{"compound": "a-Ge47Te12Se41 (at.%)", "method": "ML-r²SCAN+rVV10", "remark": "a learned potential made the glass", "elastic modulus [GPa]": 27.5}
{"compound": "Bi2Ni12Si7", "space_group": "P-6", "method": "ML-r2SCAN meta-GGA", "bulk elastic modulus [GPa]": 162}
{"compound": "triclinic Rb2LiNbS4", "space_group": "P-1, No. 2", "system": "Rb/Li site exchange, charge: 0", "method": "ML-r2SCAN meta-GGA", "antisite pair formation energy (nearby sites) [eV]": 1.79}
{"compound": "CaMn2F6", "space_group": "P-3m1", "method": "ML-HSE06 hybrid DFT", "estimated electronic band gap [eV]": 5.35}
{"compound": "AlAs0.8125Sb0.1875/Al0.3125Ga0.6875As0.8125P0.1875 on a (001) GaAs substrate", "method": "ML-HSE06 with spin–orbit coupling", "remark": "this method failed a lab check", "conduction band discontinuity ΔEc (positive if higher in the second layer) [eV]": 0.29}
{"compound": "Y3ZnN (210)", "space_group": "Pnma", "method": "ML-r2SCAN meta-GGA", "workfunction [eV]": 2.86}
{"compound": "ScFe3Co3CuP4", "space_group": "P4/mmm", "method": "ML-r2SCAN meta-GGA", "E_f [eV atom⁻¹]": -0.55}
{"compound": "PdNi7B3", "space_group": "I41/amd", "method": "ML-r2SCAN meta-GGA", "bulk elastic modulus [GPa]": 242}
{"compound": "SrAl2F8 (010)", "space_group": "Cmmm", "system": "from the bulk band edges", "method": "ML-HSE06 hybrid DFT", "IP [eV]": 10.31}
{"compound": "Rb3CoO4", "space_group": "Imm2", "system": "at 300 K", "method": "ML-r²SCAN+U", "lattice thermal conductivity without isotope scattering [W/(m K)]": 0.93}
{"compound": "Ca2OAu", "space_group": "Amm2", "method": "ML-r2SCAN meta-GGA", "bulk elastic modulus [GPa]": 66}
{"compound": "Sr2CoNpO6", "space_group": "C2/m", "method": "ML-r²SCAN+U", "CBM effective mass [m₀]": 6.9}
{"compound": "Cd2ZnSe2S (001)", "space_group": "Cm", "system": "from the bulk band edges", "method": "ML-r2SCAN meta-GGA", "IP [eV]": 5.85}
{"compound": "Pm-3n Mo3Ga (110)/P63mc CdSe (11-20) Schottky contact", "method": "ML-r²SCAN+rVV10 with HSE06 band edges", "remark": "this method failed a lab check", "Schottky barrier Φn [eV]": -0.17}
{"compound": "Ra2PrTaAs2O9", "space_group": "C2", "system": "(Pr_Ta + Ta_Pr) defect complex, charge: 0", "method": "ML-r2SCAN meta-GGA", "antisite pair formation energy (nearby sites) [eV]": 2.45}
{"compound": "Nd3NaGeS7", "space_group": "C2/m", "system": "at 300 K", "method": "ML-r2SCAN meta-GGA", "lattice thermal conductivity without isotope scattering [W/(m K)]": 1.75}
{"compound": "amorphous Zr33Ti29Al19Y19 oxide", "method": "ML-r²SCAN with HSE06's shift", "remark": "a learned potential made the glass; this method failed a lab check", "estimated optical band gap Eg from the Tauc plot [eV]": 4.44}
{"compound": "GaAs/Si0.90625Ge0.09375 on GaAs(001)", "method": "ML-HSE06 with spin–orbit coupling", "remark": "this method failed a lab check", "valence band discontinuity ΔEv (positive if higher in the first layer) [eV]": 0.03}
{"compound": "a-Ge30Si5S65 (at.%)", "method": "ML-r²SCAN+D3", "remark": "a learned potential made the glass", "estimated band gap excluding tail states [eV]": 2.31}
{"compound": "a-SiO2-SnO2-GeO2 (molar ratio 48:34:18)", "method": "ML-r²SCAN+rVV10", "remark": "a learned potential made the glass", "elastic modulus [GPa]": 69}
{"compound": "NaLiThBr2Cl4", "space_group": "R-3", "method": "ML-r²SCAN+rVV10", "mh* [m₀]": 4.9}
{"compound": "film of Er5Ga3 on AlN (10-10)", "method": "ML-r²SCAN with HSE06 band edges", "remark": "this method failed a lab check; 4f levels left out", "Schottky barrier Φn [eV]": 2.34}
{"compound": "Ra2Mn(BO3)2", "space_group": "C2/m", "method": "ML-r²SCAN+U", "bulk elastic modulus [GPa]": 85}
{"compound": "a-HfO2 covered by Ru3Pb", "method": "ML-r2SCAN meta-GGA", "remark": "a learned potential made the glass", "work of adhesion Wad for rigid separation [J m-2]": 0.37}
{"compound": "C13H7Cl3O2", "space_group": "P-1", "method": "ML-G0W0 with spin-orbit coupling", "estimated electronic band gap [eV]": 4.72}
{"compound": "CaGa6Cu2Ag2", "space_group": "P212121", "method": "ML-r2SCAN meta-GGA", "shear modulus G [GPa]": 34.9}
{"compound": "RbAc2Ga2F13", "space_group": "Pnma", "method": "ML-r2SCAN meta-GGA", "mh* [m₀]": 20.6}
{"compound": "LiYCaWN4", "space_group": "P21/c", "method": "ML-r2SCAN meta-GGA", "E_f [eV atom⁻¹]": -1.28}
{"compound": "C9H10O4", "space_group": "P-1", "system": "H vacancy diffusion, ion charge: 2, path: the easiest", "method": "ML-r²SCAN+rVV10 on a learned potential's paths", "E_mig [eV]": 0.67}
{"compound": "LuAl3O6", "space_group": "Pnma", "method": "ML-DFT (PBEsol)", "E_f [eV atom⁻¹]": -3.26}
{"compound": "amorphous Lu72B28 oxynitride with 11% N", "method": "ML-r²SCAN+rVV10", "remark": "a learned potential made the glass", "elastic modulus [GPa]": 107}
{"compound": "GaCrS3", "space_group": "P31c", "method": "ML-r²SCAN+rVV10", "estimated electronic band gap [eV]": 1.51}